ML-r2SCAN predicts that O₁₅Sc₄WZr₃ (Pmmn, orthorhombic) has an electron band mass of 1.95 m₀.

ML-r2SCAN gives AlGd₃NiS₇ (P6₃, hexagonal) an electron band mass of 8.0 m₀.

ML-r²SCAN+rVV10 predicts that CsK(NH2)2 (Pnma) has an electron band mass of 0.44 m₀.

ML-r2SCAN predicts that fluor-topaz (Al₂F₂O₄Si) has an electron band mass of 0.47 m₀.